Estimates, from a fitted model

Columns: ML-estimated formation enthalpy [eV atom⁻¹]; ML-estimated Debye temperature [K]; ML-estimated melting point [kelvin]
Ca8Si3 -0.44 330 1318
scandium(II) oxide -3.18 670 2720
VAuO4 -1.41 250 902
cubic RhSnCo2 (Fm-3m) -0.20 330 1460
Ti2Ru -0.50 420 1993
Nb3YO9 -3.12 500 1832
Ag2Ge3Bi2S10 -0.35 220 969
Nb2Ge -0.47 420 2414
P2S -0.21 240 666
FeBa3Se4Cl -1.88 200 1399
Ni50Ga23 -0.35 370 1298
rhombohedral TlLi9Te5 (R-3c) -1.05 230 1141
PdAuTi2 -0.49 260 1615
PbTa2O6 -2.70 360 1904
Mg0.95Mn0.05GeO3 -2.49 670 1751
V2O -1.47 580 2112
Mn2Pr2S7 -1.53 300 1419
CaIn12O19 -1.99 420 1964
Co2CdRb6Cl12 -1.82 180 776
cubic Ti2Ta (Fd-3m) -0.02 190 1880
Ag4Tl2S3 -0.21 130 823
Cs2Te3 -0.86 120 761
WNd4Se2O7 -3.06 320 1947
Cl2O5 -0.03 210 240